Surrogate-model predictions

P4/nmm BiOBr (001) with a R-3m RbLuS2 (0001) overlayer | surrogate r²SCAN+rVV10 | work of separation W_sep: 0.31 J/m²
Im-3m W (100) with a C2/m NbSb2 (20-1) overlayer | surrogate r²SCAN+rVV10 | work of separation W_sep: 3.2 J/m²